formula  theory  remark  result
R-3c AlF3(01-12) on P42/mnm SnO2(110)  ML-r²SCAN+rVV10 with HSE06 band edges  -  valence band offset of AlF3 with respect to SnO2 -2.94 eV
Fd-3m La2Zr2O7(110) on P-4m2 InGaP2(112) [zincblende (110)]  ML-r²SCAN+rVV10 with HSE06 band edges  -  valence band offset of La2Zr2O7 with respect to InGaP2 -2.61 eV
tetragonal Ba4Sb2O(001)/tetragonal InGaP2(100) [zincblende (110)] heterointerface  ML-r²SCAN+rVV10 with HSE06 band edges  -  valence band offset of Ba4Sb2O with respect to InGaP2 0.65 eV
trigonal HfSe2(0001)/cubic CdTe(110) heterointerface  ML-r²SCAN+rVV10 with HSE06 band edges  -  valence band offset of HfSe2 with respect to CdTe -0.35 eV
orthorhombic Ba2ZnSb2(110)/Al2Se3(010) [Cc] heterointerface  ML-r²SCAN+rVV10 with HSE06 band edges  -  valence band offset of Ba2ZnSb2 with respect to Al2Se3 1.91 eV
Immm Sr2PdO3(001) on R-3m MgB9N(10-11), fit 2  ML-r²SCAN+rVV10 with HSE06 band edges  -  valence band offset of Sr2PdO3 with respect to MgB9N -0.74 eV
orthorhombic Ag2SiO3(001)/cubic CdTe(110) heterointerface  ML-r²SCAN+rVV10 with HSE06 band edges  -  valence band offset of Ag2SiO3 with respect to CdTe -0.85 eV
tetragonal XeIF7(110)/cubic Si(111) heterointerface, lattice match 4  ML-r²SCAN+rVV10 with HSE06 band edges  -  valence band offset of XeIF7 with respect to Si -2.30 eV
R-3 CaSnO3(10-14) on Fm-3m LiI(110)  ML-r²SCAN+rVV10 with HSE06 band edges  -  valence band offset of CaSnO3 with respect to LiI -1.95 eV
orthorhombic CaB2O4(001)/rhombohedral LaAlO3(0001) heterointerface  ML-r²SCAN+rVV10 with HSE06 band edges  -  valence band offset of CaB2O4 with respect to LaAlO3 0.13 eV
P63/mmc WSe2(0001) on I4/mmm OsAl2(001), fit 3  ML-r²SCAN+rVV10 with HSE06 band edges  -  valence band offset of WSe2 with respect to OsAl2 -0.38 eV
tetragonal Ga2AsP(112) [zincblende (110)]/rhombohedral CuRhO2(10-14) heterointerface  ML-r²SCAN+rVV10 with HSE06 band edges  -  valence band offset of Ga2AsP with respect to CuRhO2 0.54 eV
rhombohedral TlErS2(0001)/tetragonal AlInP2(001) [zincblende (100)] heterointerface, lattice match 3  ML-r²SCAN+rVV10 with HSE06 band edges  4f levels left out  valence band offset of TlErS2 with respect to AlInP2 0.38 eV
orthorhombic RuP2(010)/orthorhombic Bi2TeO6(110) heterointerface  ML-r²SCAN+rVV10 with HSE06 band edges  -  valence band offset of RuP2 with respect to Bi2TeO6 1.71 eV
Ibam Ba2ZnAs2(010) on P42/nmc ZrO2(101)  ML-r²SCAN+rVV10 with HSE06 band edges  -  valence band offset of Ba2ZnAs2 with respect to ZrO2 3.92 eV
cubic Li3Sb(110)/spinel MgSc2S4(110) heterointerface  ML-r²SCAN+rVV10 with HSE06 band edges  -  valence band offset of Li3Sb with respect to MgSc2S4 2.50 eV